About these data: all values are estimated by a machine-learned model of the named method and are neither calculated nor measured. Some random noise has been added.

For a single Ru atom replacing Si immediately neighbouring Zn substituting for Ge in SiGe, ordered as zinc blende (the real alloy is random), the surrogate HSE06 defect-pair binding energy (all species neutral, positive for attraction) is 0.72 eV.
Result for the Mo(110)-on-Ga2O3(100) (β-gallia structure) interface carrying 0.40 ML of B (remark: not checked against measurements), surrogate r2SCAN level, work of separation: about 1.2 J/m².
In surrogate HSE06, the binding energy (energy released when two neutral defects form a neutral pair) associated with the Ni_Ge substitutional defect paired with the Fe interstitial at nearest-neighbour distance in SiGe, ordered as zinc blende (the real alloy is random) is 1.9 eV.
The interface segregation energy (referenced to the dopant inside the semiconductor, negative if the best interface site attracts it) that surrogate r2SCAN assigns to interstitial Hf sitting between the Sc5Si3 film and the Si(111) surface (remark: an idealized interface) is -2.2 eV.
Surrogate r2SCAN puts the solute segregation energy (energy with the dopant at its preferred interface site less that with it in the semiconductor) for an interstitial Pd atom where NiP3 meets Si(110) (remark: an idealized interface) at -1.6 eV.
